# Machine-learning estimates

We ran ML-r2SCAN+rVV10 on monoclinic Ba2CBi in Cc, No. 9 and found that its bulk modulus B is 26.7 GPa. When tetragonal Sr7CdO8 in P4/mmm, No. 123 is calculated with ML-HSEsol, the predicted electronic band gap is 3.25 eV. When orthorhombic YHf3Zr3Nb in Cmc2_1, No. 36 is calculated with ML-r²SCAN, the E_f is 0.08 eV/atom. When the (210) surface of HgPd4Se3 in Pmn21 is calculated with ML-r²SCAN, the surface energy γ is 0.51 J/m2.